{"compound": "Ag8Ga7MoTe4S12", "space_group": "P-1, no. 2", "method": "ML-r2SCAN and r2SCAN+rVV10", "ionic permittivity": 3.00}
{"compound": "SrTi(AsO4)2", "space_group": "C2/c, no. 15", "method": "ML-r²SCAN", "ionic permittivity": 10.5}
{"compound": "Rb2TiGe3O9", "space_group": "P63/m, no. 176", "method": "ML-r²SCAN", "ionic permittivity": 8.1}
{"compound": "Sr2MnCrO6", "space_group": "P-1, no. 2", "method": "ML-r2SCAN+U and HSE06", "ionic permittivity": 44.0}
{"compound": "BrF3", "space_group": "Pmmn", "method": "ML-r²SCAN", "ionic permittivity": 5.6}
{"compound": "MgBeHg2S4", "space_group": "I-42m", "method": "ML-r²SCAN", "ionic permittivity": 7.2}
{"compound": "FeSn(SbO3)2", "space_group": "P-1", "method": "ML-r2SCAN+U and HSE06", "ionic permittivity": 12.8}
{"compound": "MnCu2F6", "space_group": "P-1, no. 2", "method": "ML-r2SCAN+U+rVV10 and HSE06", "ionic permittivity": 4.05}
{"compound": "Ba3MgF8", "space_group": "I4/mmm, no. 139", "method": "ML-r²SCAN", "ionic permittivity": 8.8}
{"compound": "LaScN2", "space_group": "R-3m", "method": "ML-r²SCAN", "ionic permittivity": 103}
{"compound": "ScLu(AsO4)2", "space_group": "I-4m2, no. 119", "method": "ML-r²SCAN", "ionic permittivity": 7.6}
{"compound": "Cr2O2S", "space_group": "P-3m1", "method": "ML-r²SCAN", "ionic permittivity": 5.2}
{"compound": "RbTaGa2B2O9", "space_group": "P1, no. 1", "method": "ML-r²SCAN", "ionic permittivity": 5.7}
{"compound": "NbO(AsO4)", "space_group": "Pna21, no. 33", "method": "ML-r²SCAN", "ionic permittivity": 16.5}
{"compound": "YBr2F", "space_group": "C2/c, no. 15", "method": "ML-r²SCAN", "ionic permittivity": 4.8}
{"compound": "InSn2SeO7", "space_group": "Pba2, no. 32", "method": "ML-r2SCAN and r2SCAN+rVV10", "ionic permittivity": 10.2}
{"compound": "InGeO3", "space_group": "C2/c, no. 15", "method": "ML-r²SCAN", "ionic permittivity": 7.1}
{"compound": "CaFe2(As2O7)2", "space_group": "P-1, no. 2", "method": "ML-r2SCAN+U and HSE06", "ionic permittivity": 8.7}
{"compound": "Rb5Fe3O6", "space_group": "I-42d", "method": "ML-r2SCAN+U and HSE06", "ionic permittivity": 7.1}
{"compound": "Zr2N2O", "space_group": "P-3m1, no. 164", "method": "ML-r²SCAN", "ionic permittivity": 30.1}
{"compound": "Li4ZrS4", "space_group": "I-42m, no. 121", "method": "ML-r²SCAN", "ionic permittivity": 2.98}
{"compound": "NaLiNbVF12", "space_group": "Pna21, no. 33", "method": "ML-r2SCAN+U and HSE06", "ionic permittivity": 3.96}
{"compound": "KInIrF8", "space_group": "C2/c, no. 15", "method": "ML-r²SCAN", "ionic permittivity": 3.64}
{"compound": "Sr2CaCuCr2F14", "space_group": "C2/c, no. 15", "method": "ML-r2SCAN+U and HSE06", "ionic permittivity": 5.5}
{"compound": "AgScHfS4", "space_group": "Imma, no. 74", "method": "ML-r²SCAN", "ionic permittivity": 11.8}
{"compound": "AlO(NO3)", "space_group": "Pnma", "method": "ML-r2SCAN+U and HSE06", "ionic permittivity": 2.82}
{"compound": "Ca2ZnGe2OS6", "space_group": "P-421m", "method": "ML-r²SCAN", "ionic permittivity": 5.3}
{"compound": "Na2B6H6", "space_group": "Fm-3m", "method": "ML-r²SCAN", "ionic permittivity": 2.16}
{"compound": "Cs2RbHf3Ag3Se9", "space_group": "I4mm", "method": "ML-r2SCAN and r2SCAN+rVV10", "ionic permittivity": 6.9}
{"compound": "Ti2N2S", "space_group": "P-3m1, no. 164", "method": "ML-r²SCAN", "ionic permittivity": 49}
{"compound": "GaCo(SO4)F", "space_group": "R-3m, no. 166", "method": "ML-r2SCAN+U and HSE06", "ionic permittivity": 6.5}
{"compound": "yttrium trifluoride", "space_group": "Pmmn, no. 59", "method": "ML-r²SCAN", "ionic permittivity": 9.0}